| compound | method | remark | electron barrier [eV] |
|---|---|---|---|
| YPt$_{3}$(100) [Pm-3m] on Ba$_{5}$Sb$_{4}$(001) [Cmce], fit 2 | ML-r2SCAN+rVV10 with HSE06 band edges | this method failed a lab check | 0.43 |
| PrCd(100) [Pm-3m] on LaOS(110) [Cmce] | ML-r2SCAN+rVV10 with HSE06 band edges | this method failed a lab check; 4f levels left out | 0.62 |
| TaO$_{2}$(110) [P4$_{2}$/mnm] on CdSe(10-10) [P6$_{3}$mc] | ML-r2SCAN+rVV10 with HSE06 band edges | this method failed a lab check | -0.20 |
| P4/mmm NbRu(101) on Pnma SrCaGe(100) | ML-r2SCAN+rVV10 with HSE06 band edges | this method failed a lab check | 0.28 |
| LiTl(100) [Pm-3m] on CdCN$_{2}$(01-12) [R-3m] | ML-r2SCAN+rVV10 with HSE06 band edges | this method failed a lab check | 1.46 |
| TaB$_{2}$(10-12) [P6/mmm] on Ba$_{3}$SiO$_{5}$(001) [I4/mcm] | ML-r2SCAN+rVV10 with HSE06 band edges | this method failed a lab check | 2.60 |
| VN(100) [Fm-3m] on YOF(0001) [R-3m] | ML-r2SCAN+rVV10 with HSE06 band edges | this method failed a lab check | 2.30 |
| MnSb(10-10) [P6$_{3}$/mmc] on ZrO$_{2}$(101) [P4$_{2}$/nmc] | ML-r2SCAN+rVV10 with HSE06 band edges | this method failed a lab check | 1.62 |
| Zn(0001) [P6$_{3}$/mmc] on AlAsO$_{4}$(01-12) [P3$_{1}$21], fit 2 | ML-r2SCAN+rVV10 with HSE06 band edges | this method failed a lab check | 1.64 |
| PtSe$_{2}$(0001) [P-3m1] on CdSe(110) [F-43m], fit 2 | ML-r2SCAN+rVV10 with HSE06 band edges | this method failed a lab check | 0.26 |
| Ni$_{3}$Se$_{2}$(10-11) [R32] on RuTe$_{2}$(111) [Pa-3] | ML-r2SCAN+rVV10 with HSE06 band edges | this method failed a lab check | -0.30 |
| Nb$_{2}$Se$_{3}$(10-1) [P2$_{1}$/m] on Cu$_{2}$ZnGeSe$_{4}$(001) [I-42m] | ML-r2SCAN+rVV10 with HSE06 band edges | this method failed a lab check | 0.42 |